Machine-learning estimates, not calculations

According to estimated HSE06, the nearest-neighbour configuration of Hf substituting for C and one C atom in place of a host Si atom in 3C-SiC has a binding energy for C_Si(0) + Hf_C(+2) → C_Si–Hf_C(+2) of 2.32 eV.

According to ML-predicted HSE06, one Mn atom in place of a host B atom with Se at a site normally held by N as its nearest neighbour in bulk hexagonal BN has a binding energy of the complex formed via Mn_B(+1) + Se_N(+1) → Mn_B–Se_N(+2) of -0.34 eV.